Surrogate-model predictions

polar orthorhombic HfO2, Lu_Hf-Ta_Hf pair
functional: ML-predicted HSE06
association energy for Lu_Hf(-1) + Ta_Hf(-4) → Lu_Hf–Ta_Hf(-5): -0.39 eV

Hf0.5Zr0.5O2 in hafnia's polar orthorhombic form, with Hf and Zr in alternate (001) planes, nearest-neighbour pair of a vacant O site and a single Li interstitial
functional: ML-HSE06
charge-conserving binding energy for v_O(-1) + Li_i(+1) → v_O–Li_i(0): 0.98 eV

4H-SiC, Ge on C's site next to Ge on Si's site
functional: surrogate HSE06
binding energy (positive if they attract) (Ge_C(+1) + Ge_Si(0) → Ge_C–Ge_Si(+1)): -0.01 eV

rutile GeO2, C occupying one Ge site paired with interstitial Cl at nearest-neighbour distance
functional: estimated HSE06
binding energy for E_F pinned at mid-gap: 1.44 eV

Ga2O3, Bi in interstitial configuration carrying total charge +3, β-phase
functional: estimated r2SCAN
migration barrier: 1.16 eV

zinc-blende GaP, Mn on Ga's site next to Te on P's site
functional: ML-predicted HSE06
E_B (neutral): 2.36 eV

monoclinic ZrO2 (space group P21/c), In on Zr's site next to La on Zr's site
functional: surrogate HSE06
binding energy with pair and constituents neutral: 1.27 eV

diamond-cubic Ge (space group Fd-3m), V_Ge-Cl_i complex
functional: ML-HSE06
binding energy of the 0 complex: 2.07 eV

Al2O3, interstitial C [+2], corundum
functional: ML-estimated r2SCAN
migration barrier: 2.44 eV

LaAlO3, diffusing Ge interstitials in the +4 charge state, rhombohedral
functional: surrogate r2SCAN
long-range migration barrier: 1.91 eV

α-quartz SiO2, F on O's site next to interstitial Na
functional: surrogate HSE06
binding energy, neutral complex from neutral partners: 4.2 eV

Ni (space group Fm-3m), substitutional O on the Ni sublattice diffusing with a Ni vacancy, fcc
functional: ML-r2SCAN
migration enthalpy: 1 eV

wurtzite AlN, I on N's site next to Zr on Al's site
functional: ML-predicted HSE06
charge-conserving binding energy for I_N(+1) + Zr_Al(+1) → I_N–Zr_Al(+2): 0.39 eV

In0.5Ga0.5As, with In and Ga in alternate (001) planes (the real alloy is mostly random), F_As + V_As complex, q = +3
functional: ML-predicted r2SCAN
hopping barrier for long-range diffusion: 2.12 eV

GaN, Cl in interstitial configuration, q = +3, wurtzite
functional: ML-estimated HSE06
migration barrier: 1.52 eV

InGaZnO4 (space group P2/m), nitrogen on the oxygen site paired with phosphorus on the gallium site, an ordered alloy
functional: ML-HSE06
remark: shallow levels aren't counted
thermodynamic +2/+1 level above the valence band: 0.71 eV

C (space group Fd-3m), diffusing Zr interstitials with charge +2, diamond-cubic
functional: ML-estimated r2SCAN
kinetic barrier to long-range diffusion: 2.91 eV

cubic Sc2O3, single Mg atom replacing Sc with the O vacancy as its nearest neighbour
functional: ML-predicted HSE06
binding energy (positive if they attract) (Mg_Sc(-1) + v_O(0) → Mg_Sc–v_O(-1)): 0.01 eV

2H-MoS2 (space group P63/mmc), 1NN complex of the P-on-S substitution with interstitial Fe
functional: estimated HSE06
binding energy at E_F = the conduction band's bottom: 0.5 eV

orthorhombic Si2N2O, first-neighbour pair formed by K on the Si sublattice and F substituting for O
functional: ML-estimated HSE06
equilibrium binding energy at the conduction band's bottom: -0.11 eV

silicon, Ag_Si-P_Si pair
functional: ML-estimated HSE06
binding energy in the neutral charge state: 1.51 eV

zinc-blende InP, substitutional Li on the In sublattice paired with Zr replacing an In atom
functional: ML-HSE06
neutral-state association energy: 1.6 eV

wurtzite ZnO (space group P63mc), C on Zn's site next to Nb on Zn's site
functional: ML-HSE06
remark: shallow levels aren't counted
transition level above valence band (+3/+2): 1.69 eV

bixbyite In2O3, extra Ni atom between lattice sites next to a single Se atom replacing O
functional: ML-estimated HSE06
binding energy of the 0 complex: 0.3 eV